ML-r2SCAN predicts that YRuIr$_2$H (P4/mmm, #123) has a ρλ along the worst axis of 11.1 ×10⁻¹⁶ Ω m².
ML-r2SCAN predicts that CaTaHg$_3$ (P4$_2$/mmc, #131) has an elastic stiffness C13 of 51 GPa.